PbZnO3 (R-3, rhombohedral) / ML-r2SCANh / ε∞: 5.4
KNbO3–SrZr0.5Sn0.5O3 heterointerface grown on La0.5Y0.5ScO3(001) / an ML model of a dielectric-dependent hybrid + SOC (remark: this method failed a lab check) / electron barrier from the first layer into the second layer: 3.3 eV
1L-antimonene in contact with NbN(100) / ML-r2SCAN+rVV10 / ideal work of separation (unrelaxed): 1.4 J m⁻²
yttrium heptatantalate (YTa7O19) (P-6c2, hexagonal) / ML-r²SCAN / estimated band gap: 3.8 eV
HfScP2 (10-14) (R-3m, rhombohedral) / ML-r²SCAN / E_ads(O) from r2SCAN: -0.6 eV
CdCaRaP2 (Cmc2_1, orthorhombic) / ML-r2SCAN+rVV10 / formation energy from the elements: -1.1 eV atom⁻¹
CdZr3O (Cmcm, orthorhombic), O vacancy (Va_O) diffusion, path: the easiest / ML-r2SCAN on a learned potential's paths / migration energy: 2.2 eV
Sc5P3 (P6_3/mcm, hexagonal) / ML-r²SCAN / formation energy from the elements: -1.4 eV atom⁻¹
MoZnSr2N4 (P1, triclinic) / ML-r²SCAN (remark: without LO-TO splitting) / maximum zone-center phonon frequency (no LO-TO splitting): 899 cm-1
Mg2Ge2As3P (C2, monoclinic), temperature: 300 K / ML-r²SCAN / lattice thermal conductivity κl in the absence of isotopic disorder: 15 W m-1 K-1
AlIn2Cs3Te6 (I4/mcm, tetragonal) / ML-r2SCAN+rVV10 / bulk modulus: 19 GPa
crystalline Mo in contact with ZrO2 / ML-r²SCAN (remark: a learned potential made the glass; this method failed a lab check) / gate electrode EWF: 4.0 eV
RuNiFeY (F-43m, cubic) / ML-r²SCAN / free-carrier plasma frequency: 3.8 eV
amorphous La37Ti32Si31 oxide / ML-r²SCAN (remark: a learned potential made the glass) / ε(0): 17
Ta2IrO7 (110) (C2/c, monoclinic) / ML-r²SCAN / WF: 6.5 eV
AlAu8 (211) (I4/mmm, tetragonal) / ML-r²SCAN / WF: 4.9 eV
Ag3V7CaO19 (Pmm2, orthorhombic) / ML-r2SCAN+U / free-carrier plasma frequency: 0.9 eV
RbCdBP2 (C2/m) / ML-r2SCAN+rVV10 / average electron effective mass: 0.7 m_e
Na2Zn(SeO4)2·2H2O (P-1, triclinic) / ML-r²SCAN / average electron effective mass: 0.5 m_e
TiSi2(111) [Fddd]/VFeSb(110) / ML-r2SCAN+rVV10 with HSE06 band edges (remark: this method failed a lab check) / Schottky barrier Φn: 0.6 eV
PtBa (Fm-3m, cubic) / ML-r²SCAN / formation energy from the elements: -0.7 eV atom⁻¹
La0.63W0.37O2.05 glass / ML-r²SCAN (remark: a learned potential made the glass) / ε(0): 18
gallium arsenide (GaAs) (F-43m, cubic), Si-for-Ga substitution / ML-HSE (remark: further charges may be stable) / E(+1/0) - E_VBM: 1.4 eV
titanium magnesium aluminum oxynitride glass (Ti0.48Mg0.28Al0.24O0.64N0.64) / ML-r2SCAN+rVV10 (remark: a learned potential made the glass) / E: 151 GPa